lanthanum indium oxide (space group Pnma) | ML-r²SCANh | high-frequency dielectric constant: 4.30
P63/mmc Hf(0001) on I41/a BaWO4(001) | ML-r²SCAN+rVV10 with HSE06 band edges (remark: this method failed a lab check) | Schottky barrier height for electrons: 1.13 eV
InZr3F15 (space group P-1) | ML-r²SCAN (remark: without LO-TO splitting) | highest-frequency Γ mode without LO–TO splitting: 659 1/cm
Ba3Na2RuO9 (space group P-3m1) | ML-HSE | estimated E_gap: 0.58 eV
amorphous Si0.93Hf0.07Ox | ML-r²SCAN+rVV10 (remark: a learned potential made the glass) | Young's modulus E: 69 GPa
V2CoIr (space group Fmm2), (101) surface | ML-RPBE | RPBE adsorption energy of CO: -1.96 eV
In0.25Al0.5Ga0.25N/In0.25Al0.3125Ga0.4375N on Al0.75Ga0.25N(0001) | ML-HSE06 + SOC (remark: this method failed a lab check) | VBM of In0.25Al0.5Ga0.25N relative to In0.25Al0.3125Ga0.4375N: -0.10 eV
amorphous N72Sc28 oxide | an ML model of a learned potential | mass per unit volume: 3.39 g/cm3
SrZrO3 (space group R-3c), Zr vacancy, in the growth that favours it most | ML-r²SCAN with HSE06 band edges (remark: further charges may be stable) | ΔHf (EF = E_VBM + Eg/2): 2.50 eV
elemental manganese (space group I-43m), magnesium dissolved at low concentration | ML-r²SCAN | solution energy relative to the elemental solute: 0.16 eV
trigonal CaMg2As2 (10-11) covered by cubic SiGe (110) | ML-r²SCAN+rVV10 with HSE06 band edges | VBM of SiGe relative to CaMg2As2: 0.38 eV
Rb2K3AuP2 (space group P63/mmc) | ML-r²SCAN+rVV10 | ΔEf: -0.48 eV/atom
amorphous SrO/Si gate stack | ML-r²SCAN with hybrid band edges (remark: a learned potential made the glass; this method failed a lab check) | conduction-edge offset (SrO relative to Si): 0.71 eV
Fm-3m Au(100) on P42/mnm SnO2(100), fit 2 | ML-r²SCAN+rVV10 with HSE06 band edges (remark: this method failed a lab check) | Schottky barrier height for electrons: -0.26 eV
CdTe/Cd0.6875Mg0.3125S0.1875Te0.8125 heterojunction, pseudomorphic on CdTe(001) | ML-HSE06 + SOC (remark: this method failed a lab check) | VBM of CdTe relative to Cd0.6875Mg0.3125S0.1875Te0.8125: 0.20 eV
MgCuO2(110) surface (space group P4/mmm) | ML-r²SCAN+U | E_vac − E_VBM: 4.96 eV
amorphous Nb0.8Ti0.2O2.4/3C-SiC gate stack | ML-r²SCAN with hybrid band edges (remark: a learned potential made the glass; this method failed a lab check) | conduction-edge offset (Nb0.8Ti0.2O2.4 relative to 3C-SiC): 0.74 eV
Fr5O6At (space group C2/m) | ML-r²SCAN+rVV10 | conduction-band effective mass: 0.55 m_e
Li3In(BO3)2 (space group P21/c) | ML-r²SCAN (remark: without LO-TO splitting) | highest-frequency Γ mode without LO–TO splitting: 1358 1/cm
Sc3O3(PO4) (space group R3m), (11-20) surface plane, from the bulk band edges | ML-HSE | E_vac − E_VBM: 7.30 eV
RhAs/6H-SiC (0001) interface | ML-r²SCAN | specific interface energy γi: 1.03 J/m^2
LaLuO3/K0.5Ag0.5NbO3 on BaTiO3(001) | an ML model of a dielectric-dependent hybrid + SOC (remark: this method failed a lab check) | CBM of K0.5Ag0.5NbO3 relative to LaLuO3: -3.92 eV
defect chalcopyrite zinc indium selenide | ML-r²SCAN | r2SCAN electronic dielectric constant: 6.82
hexagonal V2AlC (0001)/trigonal MgAl2C2 (0001) interface | ML-r²SCAN+rVV10 (remark: this method failed a lab check) | work of separation: 2.73 J/m^2
BaIrSO6 (space group P3m1) | ML-r²SCAN (remark: without LO-TO splitting) | highest-frequency Γ mode without LO–TO splitting: 977 1/cm
Fm-3m YB12(110) on Fm-3m LaP(100) | ML-r²SCAN+rVV10 with HSE06 band edges (remark: this method failed a lab check) | Schottky barrier height for electrons: -0.39 eV
Br in Ta at 800 K | ML-r²SCAN | free energy of grain boundary segregation: -1.53 eV
MgCd2ZnSe4 (space group I-4), In on Zn's site, in the growth that favours it most | ML-r²SCAN+rVV10 with HSE06 band edges (remark: further charges may be stable) | ΔHf (EF = E_VBM + Eg/2): -0.36 eV
amorphous indium aluminum oxynitride (Al/(In+Al) = 0.49, N/(N+O) = 0.23) | ML-r²SCAN (remark: a learned potential made the glass) | low-frequency dielectric constant: 13.7
V (110)/single-layer PtSe2 junction | ML-r²SCAN+rVV10 | unrelaxed work of separation W_sep: 3.60 J/m^2
film of CuZn (110) on anti-anatase-type Mo2N (001) | ML-r²SCAN+rVV10 (remark: this method failed a lab check) | work of separation: 2.77 J/m^2
Mn3In2Ga (space group P-3) | ML-r²SCAN | average linear thermal expansivity at room temperature: 19.5 ppm/°C